Estimated by a model fitted to DFT

| Compound | Symmetry | Case | Functional | Remark | Result |
|---|---|---|---|---|---|
| beta-Ga2O3 | C2/m | nearest-neighbor pair of substitutional scandium on the gallium sublattice and a Mg_Ga substitution | ML-HSE06 | shallow levels aren't counted | 0/-1 level relative to the VBM 0.81 eV |
| α-Al2O3 | - | F on O's site next to interstitial N | ML-estimated HSE06 | shallow levels aren't counted | energy of the +3/+2 transition above the valence band top 1.09 eV |